{"formula": "ZnAuSr", "sg": "P63/mmc", "xc": "ML-r2SCAN", "wavelength of the dip in reflectivity [nm]": 647}